{"formula": "Ag2Tl3IrO6", "sg": "C2/m", "xc": "ML-r2SCAN", "estimated Eg [eV]": 0.0}
{"formula": "NaTaO3/YScO3 on Ba0.5Pb0.5Hf0.25Sn0.75O3(001)", "xc": "an ML model of a dielectric-dependent hybrid + spin-orbit coupling", "remark": "this method failed a lab check", "Ec(YScO3) - Ec(NaTaO3) [eV]": 2.3}
{"formula": "GaAs0.25P0.75/Al0.3125Ga0.6875P on GaAs(110)", "xc": "ML-HSE06 + spin-orbit coupling", "remark": "this method failed a lab check", "Ec(Al0.3125Ga0.6875P) - Ec(GaAs0.25P0.75) [eV]": -0.1}
{"formula": "strontium pyroniobate", "sg": "Fd-3m", "xc": "ML-r2SCAN+rVV10", "heat of formation [eV/atom]": -3.2}
{"formula": "vanadium in ruthenium at 600 K", "xc": "ML-r2SCAN", "grain-boundary segregation free energy ΔG_seg [eV]": -0.2}
{"formula": "Ag2GaMgSe4", "sg": "I-42m", "case": "(100) face", "xc": "ML-r2SCAN+rVV10", "surface energy per unit area [J/m²]": 0.5}
{"formula": "SrAuO2", "sg": "C2/m", "case": "(31-1) face", "xc": "ML-r2SCAN", "ionisation energy [eV]": 4.4}
{"formula": "Se15H8Fe2OW", "sg": "P21", "xc": "ML-HSE06", "estimated Eg [eV]": 1.6}